All values below are estimates from a machine-learned model of what the named method would give, not calculations or measurements. Some random noise has been added.

In the ML-HSE06 description of a pair of adjacent defects in zinc-blende GaAs comprising Si substituting for As and the Ca-on-Ga substitution (remark: all defects neutral), the defect-defect binding energy is 0.0 eV.
For reference, the ML-r2SCAN+rVV10 relaxed work of separation for a film of Pd(111) on polar orthorhombic hafnia-type HfO2(110) with an amount of Cl equivalent to 0.55 ML at the interface (remark: this method failed a lab check: a work of adhesion's change between two substrates) is 0.82 J/m².
For reference, the ML-r2SCAN interface segregation energy for a single S interstitial placed at the Yb (fcc)-on-SiGe(001) interface (remark: an idealized interface) is -7.1 eV.
Our ML-r2SCAN+rVV10 estimate of the relaxed work of separation (cost per unit area of detaching the film, with the impurity on the more favourable face) for the NiAl(110)/MgF2(110) (rutile structure) interface after the addition of 2/3 ML of O (remark: this method failed a lab check: a work of adhesion's change between two substrates) is about 0.63 J/m2.
The ML-r2SCAN+rVV10 result for the work of adhesion (energy per area to part the interface into relaxed surfaces, leaving the impurity where the energy is lower) of an overlayer of Cu(111) on N-ended TaN(10-12) (tungsten carbide structure) with O at a coverage of 1/3 ML at the buried interface (remark: this method has passed no lab check, and failed one on pairs that react) is 0.6 J/m2.
The ML-r2SCAN number for the relaxed work of separation (cost per unit area of detaching the film, with the impurity on the more favourable face) of Cu(111) on rock salt-type CaO(001) with F at a coverage of 2/3 ML where the two meet (remark: not checked against measurements) is about 1.3 J/m².
In the case of a single Zn4V defect in germanium after capturing the Co interstitial, the trapping energy (energy released when the neutral cluster binds one more neutral interstitial) from ML-HSE06 is about 1.5 eV.
In the case of the vacancy-dopant cluster Sn2SbV in silicon, the total neutral-cluster binding energy from ML-HSE06 is 3.0 eV.
For a pair of adjacent defects in hexagonal La2O3 comprising the Ag_La substitutional defect and S at a site normally held by O, the pair binding strength (energy by which the neutral pair lies below its separate neutral constituents) expected from ML-HSE06 is 0.6 eV.
In ML-r2SCAN, the dopant segregation energy associated with an extra Ag atom between lattice sites located at the Ge(110)/TiNiGa (relaxed from COD 1522447) boundary (remark: an idealized interface) is -1.8 eV.
[ML-r2SCAN] The work of separation for an overlayer of CuPd(110) on delafossite-type PtCoO2(01-12) with 7.7e14 atoms/cm² of N at the buried interface (remark: not checked against measurements) is about 0.0 J/m2.
For a system consisting of the first-neighbour pair formed by H at a site normally held by As and the Si-on-In substitution in In0.5Ga0.5As, with In and Ga in alternate (001) planes (the real alloy is mostly random), the ML-HSE06 pair binding strength (energy by which the neutral pair lies below its separate neutral constituents) is 0.27 eV.
With ML-r2SCAN, the segregation energy (energy change on moving the dopant from inside the semiconductor to its most stable interface site) for one Sb atom in place of a host Si atom at the interface of Si(111) with an overlayer of Y (hcp) (remark: an idealized interface) is -1.9 eV.
Density functional theory with ML-HSE06 puts the association energy (energy released on pairing, with all species neutral) for monolayer WS2 containing the C_S substitutional defect and Sb on the W sublattice as nearest neighbours at 0.9 eV.
The entry for the Mg-on-Ge substitution next to one Co atom in place of a host Si atom in SiGe (F-43m) (remark: all defects neutral) records the ML-HSE06 defect-defect binding energy as 0.64 eV.
The ML-HSE06 pairwise binding energy for the Se_N substitutional defect immediately neighbouring C occupying one N site in wurtzite AlN (remark: all defects neutral) is 4.5 eV.
The ML-HSE06 prediction for the defect-defect binding energy of a single Ba atom replacing Ge directly beside the Mo-on-Ge substitution in germanium (remark: all defects neutral) is about 1.89 eV.
